Estimated by a model fitted to DFT

Crystal	Theory	Remark	Work of separation [J/m²]
orthorhombic BaPdS2 (010) covered by hexagonal WC (10-10)	surrogate r2SCAN+rVV10	this method failed a lab check: work of separation	1.01
Au (001) on MgCO3 (10−14) (calcite structure)	surrogate r2SCAN+rVV10	this method failed a lab check: a work of adhesion's change between two substrates	0.45
Pm-3m Ti3AlN(111) on Fd-3m YNi2(110)	surrogate r2SCAN+rVV10	-	4.05
P4/mbm Hf3Ge2(100) on Fm-3m BaS(100)	surrogate r2SCAN+rVV10	this method failed a lab check: work of separation	1.1
P63/mmc MnSb(10-10) on Im-3m Na(111)	surrogate r2SCAN+rVV10	-	1.18
hexagonal MgB2 (10-11) covered by cubic HfB12 (111)	surrogate r2SCAN+rVV10	-	3.53
monoclinic Ta2O5 (110) covered by tetragonal Hf2Si (101)	surrogate r2SCAN+rVV10	this method failed a lab check: work of separation	2.08
hexagonal Zr2InN (0001) covered by orthorhombic YGe3 (010)	surrogate r2SCAN+rVV10	-	4.36
cubic Li (110) covered by orthorhombic Pt2Ge3 (201)	surrogate r2SCAN+rVV10	-	2.27
F-43m HfPdSn(110) on F-43m AlSb(110)	surrogate r2SCAN+rVV10	-	2.32
orthorhombic NiSi (001) covered by tetragonal TaP (001)	surrogate r2SCAN+rVV10	-	4.35
Pm-3m TiTc(111) on R-3c InF3(01-12)	surrogate r2SCAN+rVV10	this method failed a lab check: work of separation	2.34
orthorhombic Pd2B (010) covered by cubic HfIr3 (110)	surrogate r2SCAN+rVV10	-	3.91
cubic InTe (111) covered by hexagonal Mg (0001)	surrogate r2SCAN+rVV10	-	0.98
orthorhombic ZrPtGe (001) covered by tetragonal TaTe4 (100)	surrogate r2SCAN+rVV10	-	1.28
tetragonal Hf5Te4 (100) covered by cubic MgPd (111)	surrogate r2SCAN+rVV10	-	1.67
P4/mmm FePt(001) on Pm-3m HoMg(100)	surrogate r2SCAN+rVV10	-	4.02
Pb (001) on Na2O (110) (antifluorite structure)	surrogate r2SCAN+rVV10	this method failed a lab check: a work of adhesion's change between two substrates	0.66
cubic ThN (100) covered by orthorhombic HfSi (110)	surrogate r2SCAN+rVV10	-	1.84
triclinic HfZrO4 (110) [baddeleyite (110)] covered by monoclinic Pt3Si (110)	surrogate r2SCAN+rVV10	this method failed a lab check: work of separation	1.74
monoclinic Pb2O3 (10-1) covered by monoclinic Ga2O3 (100)	surrogate r2SCAN+rVV10	-	0.71
Fm-3m Au(111) on I4/mmm PbF4(001)	surrogate r2SCAN+rVV10	this method failed a lab check: work of separation	0.81
tetragonal Ti2N (210) covered by tetragonal Zr2Ni (110)	surrogate r2SCAN+rVV10	-	3.61
cubic LaRu2 (111) covered by cubic Yb (110)	surrogate r2SCAN+rVV10	-	1.97
tetragonal NbPd3 (101) covered by tetragonal Hf2Ge (211)	surrogate r2SCAN+rVV10	-	4.08
orthorhombic HfSi (110) covered by hexagonal TaB2 (10-11)	surrogate r2SCAN+rVV10	-	2.75
rhombohedral NaN3 (01-12) covered by monoclinic Cu6Sn5 (001)	surrogate r2SCAN+rVV10	this method failed a lab check: work of separation	0.53
Pnma NiSi(001) on P2/c ZnWO4(010)	surrogate r2SCAN+rVV10	this method failed a lab check: work of separation	1.19
Pd(001) on BaF2(110) (fluorite structure)	surrogate r2SCAN+rVV10	this method failed a lab check: a work of adhesion's change between two substrates	0.54
trigonal Zr5Te6 (11-20) covered by tetragonal TaNi2 (001)	surrogate r2SCAN+rVV10	-	2.85
Tl (0001) on Ta2B (101) (CuAl2 structure)	surrogate r2SCAN+rVV10	this method has passed no lab check, and failed one on pairs that react	2.11
Pd (001) on Mo2C (111) (ζ-Fe2N structure)	surrogate r2SCAN+rVV10	this method has passed no lab check, and failed one on pairs that react	4